Estimates, from a fitted model

Columns: ML-estimated Young's modulus [GPa]; ML-estimated atomic volume [Å³]; ML-estimated bulk modulus [GPa]
Zr2MgC: 149, 18.31, 100
Pd5Be8: 197, 10.44, 160
Ba0.92Ni4Sb5.76Sn6.24: 113, 23.1, 80
EuFe1.6Ni0.4As2: 93, 18.22, 46
SnSi2: 110, 24.1, 74
cubic Ti0.19V0.81C (space group Fm-3m): 471, 9.46, 270
Ga3Ge: 78, 19.66, 59
Ti3Co0.451Al0.649C1.8: 290, 12.39, 170